Surrogate-model predictions

[surrogate r2SCAN+rVV10] ZrS₃(001) with a SrSn(010) overlayer (remark: this method failed a lab check: work of separation): work of separation per unit area = 0.85 J/m²
[surrogate r2SCAN+rVV10] Ce(001)/β-NaFeO2-structured MgSiN₂(100) (remark: this method failed its lab check): interface separation energy = 2.13 J/m²
[surrogate r2SCAN+rVV10] I4/mcm Hf2Ge(101) on Pmmn TaNi3(001): work of separation per unit area = 4.09 J/m²
[surrogate r2SCAN+rVV10] CaSc₂O₄(100) with a TiSb₂(112) overlayer (remark: this method failed a lab check: work of separation): work of separation per unit area = 0.94 J/m²
[surrogate r2SCAN+rVV10] CuCl(110) with a ZrGe₂(010) overlayer (remark: this method failed a lab check: work of separation): work of separation per unit area = 1.43 J/m²
[surrogate r2SCAN+rVV10] YNi₂(110) with a hexagonal NbN(101̄0) overlayer: work of separation per unit area = 3.3 J/m²
[surrogate r2SCAN+rVV10] Ag(110) with a Ti₂O(011̄1) overlayer: work of separation per unit area = 2.24 J/m²
[surrogate r2SCAN+rVV10] AlAs(110) with a LaCuO₃(011̄2) overlayer (remark: this method failed a lab check: work of separation): work of separation per unit area = 3.02 J/m²
[surrogate r2SCAN+rVV10] FeRh(110) with a Mo₃Ge(100) overlayer: work of separation per unit area = 4 J/m²
[surrogate r2SCAN+rVV10] hexagonal La(0001) with a Mo₃Ge(110) overlayer: work of separation per unit area = 3.29 J/m²
[surrogate r2SCAN+rVV10] Fm-3m HgF2(110) on Pnma Bi2S3(100): work of separation per unit area = 0.79 J/m²
[surrogate r2SCAN+rVV10] AgMg(110) on Zr-ended CaZrO3(010) (orthorhombic perovskite structure) (remark: this method failed a lab check: a work of adhesion's change between two substrates): interface separation energy = 1.1 J/m²